Surrogate-model predictions

Within estimated r2SCAN, diffusion of interstitial Ag in HfO2 [P21/c, monoclinic] (monoclinic, q=0) is found to have a migration barrier of 2.15 eV. A native N interstitial next to Re at the Al position (N_i–Re_Al) in w-AlN was studied in ML-HSE06 (remark: shallow levels aren't counted), where its trap depth Ec − Et (0/-1) equals 1.74 eV. The N interstitial next to Se at the Si position (N_i–Se_Si) in 4H-SiC [P63mc, hexagonal] was studied in surrogate HSE06, where its binding energy of the complex (Se_Si^{+1} + N_i^{-1} → (Se_Si-N_i)^{0}, isolated defects minus complex) equals 1.27 eV. Diffusion of interstitial Al in ZrO2 [P42/nmc, tetragonal] (tetragonal, q=+3) was studied in estimated HSE06, where its migration barrier equals 2.13 eV.